Properties predicted by machine learning for real and hypothetical materials (not first-principles results):

We ran ML-r2SCAN on Cu$_3$GaS$_4$ (#215) and found that its 44 component of the elastic stiffness tensor in Voigt notation is 42.2 GPa.

When Na2Sc5S6 (R-3m) is calculated with ML-r2SCAN+rVV10, the 44 component of the elastic stiffness tensor in Voigt notation is 28.9 GPa.

When InCuNi3Te3 (P42/mmc) is calculated with ML-r2SCAN, the 44 component of the elastic stiffness tensor in Voigt notation is 28.6 GPa.

When Ca2NiIr3Ge4 (P-4m2) is calculated with ML-r2SCAN, the 44 component of the elastic stiffness tensor in Voigt notation is 44.9 GPa.

When BaSr$_2$RuO$_5$ (#71) is calculated with ML-r2SCAN, the 44 component of the elastic stiffness tensor in Voigt notation is 43.8 GPa.

When Sr$_2$InAuO$_7$ (#12) is calculated with ML-r2SCAN+U, the 44 component of the elastic stiffness tensor in Voigt notation is 35.1 GPa.

We ran ML-r2SCAN+rVV10 on Cs$_5$H$_{14}$C$_{11}$SBr$_3$ (#1) and found that its 44 component of the elastic stiffness tensor in Voigt notation is 6.3 GPa.

When Tl$_2$VCoSb$_5$ (#115) is calculated with ML-r2SCAN+rVV10, the 44 component of the elastic stiffness tensor in Voigt notation is 13.7 GPa.